Compound & Space group & Functional & Result \\
\hline
CoIr$_5$ & Pmmn, #59 & ML-DFT (r2SCAN) & plasma frequency ω$_p$ 4.73 eV \\
CaSr$_4$Se$_5$ & I4/m, #87 & ML-r2SCAN+rVV10 & estimated E$_g$ 2.63 eV \\
(01-12)-oriented Ti$_3$MoIr$_2$ surface & P-3m1, #164 & ML-DFT (r2SCAN) & surface energy σ 2.85 J/m2 \\
Dy$_2$Si$_2$O$_7$ (dysprosium disilicate) & Fd-3m, #227 & ML-DFT (r2SCAN) & shear modulus G 147 GPa \\